FrTcF8 (P4/nmm) was studied in ML-r2SCAN, quasi-harmonic to first order, where its r²SCAN orientation-averaged coefficient of linear thermal expansion at room temperature equals 31 ppm/K.
Within ML-r2SCAN, quasi-harmonic to first order, K2N2Cl (C2/m) is found to have a r²SCAN orientation-averaged coefficient of linear thermal expansion at room temperature of 30 ppm/K.
tantalum aluminum nitride (Ta4AlN3) (P4) was studied in ML-r2SCAN, quasi-harmonic to first order, where its r²SCAN orientation-averaged coefficient of linear thermal expansion at room temperature equals 6 ppm/K.
Within ML-r2SCAN, quasi-harmonic to first order, S8Ga (I4/mmm) is found to have a r²SCAN orientation-averaged coefficient of linear thermal expansion at room temperature of 22 ppm/K.